Machine-learning estimates, not calculations

{"formula": "wurtz-kesterite Ag2ZnSiS4 (010) with a bcc K (111) overlayer", "xc": "ML-estimated r2SCAN+rVV10", "remark": "this method failed a lab check: work of separation", "work of separation [J/m^2]": 0.76}
{"formula": "rhombohedral Ba2NF (01-12) with a tetragonal Zr2Ni (211) overlayer", "xc": "ML-estimated r2SCAN+rVV10", "remark": "this method failed a lab check: work of separation", "work of separation [J/m^2]": 0.98}
{"formula": "hexagonal BN (0001) with a tetragonal HgCdTe2 (100) [zincblende (110)] overlayer", "xc": "ML-estimated r2SCAN+rVV10", "work of separation [J/m^2]": 0.24}
{"formula": "defect chalcopyrite ZnAl2Se4 (100) with a cubic TiRu (100) overlayer", "xc": "ML-estimated r2SCAN+rVV10", "remark": "this method failed a lab check: work of separation", "work of separation [J/m^2]": 1.75}
{"formula": "fcc Pd (100) with a fluorite-type NiSi2 (110) overlayer", "xc": "ML-estimated r2SCAN+rVV10", "work of separation [J/m^2]": 4.11}
{"formula": "K(110) on Li-ended LiAlO2(101) (γ-LiAlO2 structure)", "xc": "ML-estimated r2SCAN+rVV10", "remark": "this method failed a lab check: a work of adhesion's change between two substrates", "work of separation [J/m^2]": 0.38}
{"formula": "orthorhombic Pd3Te2 (010) with a TiSi2 (010) [Cmcm] overlayer", "xc": "ML-estimated r2SCAN+rVV10", "work of separation [J/m^2]": 3}
{"formula": "cubic Laves phase PrPt2 (110) with a tetragonal CoPt (001) overlayer", "xc": "ML-estimated r2SCAN+rVV10", "work of separation [J/m^2]": 4.1}
{"formula": "Pnnm CuSe2(010) on Pm-3m BaSnO3(110)", "xc": "ML-estimated r2SCAN+rVV10", "remark": "this method failed a lab check: work of separation", "work of separation [J/m^2]": 0.65}
{"formula": "orthorhombic ZrGe2 (001) with a fluorite-type PrH2 (110) overlayer", "xc": "ML-estimated r2SCAN+rVV10", "work of separation [J/m^2]": 1.49}
{"formula": "monoclinic HfSe3 (10-1) with a cubic LaAlO3 (110) overlayer", "xc": "ML-estimated r2SCAN+rVV10", "work of separation [J/m^2]": 0.84}
{"formula": "γ′-Cu3Al (100) with a hexagonal Be (10-10) overlayer", "xc": "ML-estimated r2SCAN+rVV10", "work of separation [J/m^2]": 3.31}
{"formula": "hexagonal Tb (0001) with a tetragonal Hf3Si2 (110) overlayer", "xc": "ML-estimated r2SCAN+rVV10", "work of separation [J/m^2]": 3.36}
{"formula": "α-Ti3AlC2 (0001) with an α-MoB (001) overlayer", "xc": "ML-estimated r2SCAN+rVV10", "work of separation [J/m^2]": 5.19}
{"formula": "MoSi2-type OsAl2 (001) with a rhombohedral Al2O3 (01-12) overlayer", "xc": "ML-estimated r2SCAN+rVV10", "work of separation [J/m^2]": 1.42}
{"formula": "TiAl (101) bonded to PtSi (111)", "xc": "ML-estimated r2SCAN+rVV10", "remark": "this method has passed no lab check, and failed one on pairs that react", "work of separation [J/m^2]": 3.18}
{"formula": "antifluorite Ir2P (110) with an orthorhombic SrNbO3 (010) overlayer", "xc": "ML-estimated r2SCAN+rVV10", "work of separation [J/m^2]": 2.45}
{"formula": "Cmc21 Al4CO4(010) on C2/c SrAl4O7(100)", "xc": "ML-estimated r2SCAN+rVV10", "work of separation [J/m^2]": 0.98}
{"formula": "tetragonal SnO (001) with a cubic Cu3VS4 (100) overlayer", "xc": "ML-estimated r2SCAN+rVV10", "work of separation [J/m^2]": 0.73}
{"formula": "Cu(001) on BaO-ended BaSnO3(001) (cubic perovskite structure)", "xc": "ML-estimated r2SCAN+rVV10", "remark": "this method failed a lab check: a work of adhesion's change between two substrates", "work of separation [J/m^2]": 0.77}
{"formula": "B2 PrMg (100) with a MAX-phase Zr2InN (0001) overlayer", "xc": "ML-estimated r2SCAN+rVV10", "work of separation [J/m^2]": 2.27}
{"formula": "chalcopyrite CuAlTe2 (110) with a fcc Cu (100) overlayer", "xc": "ML-estimated r2SCAN+rVV10", "remark": "this method failed a lab check: work of separation", "work of separation [J/m^2]": 1.4}
{"formula": "chalcopyrite-type CuPN2 (101) with a cubic ScSe (100) overlayer", "xc": "ML-estimated r2SCAN+rVV10", "remark": "this method failed a lab check: work of separation", "work of separation [J/m^2]": 2.26}
{"formula": "zinc-blende BeTe (111)B with a hexagonal WS2 (0001) overlayer", "xc": "ML-estimated r2SCAN+rVV10", "work of separation [J/m^2]": 0.2}
{"formula": "P6222 NbSi2(10-11) on R-3m Bi(01-12)", "xc": "ML-estimated r2SCAN+rVV10", "work of separation [J/m^2]": 1.43}
{"formula": "cubic SrHg (111) with a hexagonal Pm (0001) overlayer", "xc": "ML-estimated r2SCAN+rVV10", "work of separation [J/m^2]": 1.66}
{"formula": "CsCl-type TbZn (110) with a rock-salt LaBi (100) overlayer", "xc": "ML-estimated r2SCAN+rVV10", "work of separation [J/m^2]": 1.47}
{"formula": "Zr (0001) bonded to Mo2N (001)", "xc": "ML-estimated r2SCAN+rVV10", "remark": "this method has passed no lab check, and failed one on pairs that react", "work of separation [J/m^2]": 4.3}
{"formula": "Fm-3m YH2(111) on P42/mbc SeO2(100)", "xc": "ML-estimated r2SCAN+rVV10", "remark": "this method failed a lab check: work of separation", "work of separation [J/m^2]": 2.41}
{"formula": "palmierite-type Ba3P2O8 (0001) with a CsCl-type PrCd (110) overlayer", "xc": "ML-estimated r2SCAN+rVV10", "remark": "this method failed a lab check: work of separation", "work of separation [J/m^2]": 0.47}
{"formula": "D03 LaMg3 (111) with a cubic LuRh2 (111) overlayer", "xc": "ML-estimated r2SCAN+rVV10", "work of separation [J/m^2]": 3.96}
{"formula": "hexagonal TlInS2 (0001) with a monoclinic As2Te3 (100) overlayer", "xc": "ML-estimated r2SCAN+rVV10", "work of separation [J/m^2]": 0.22}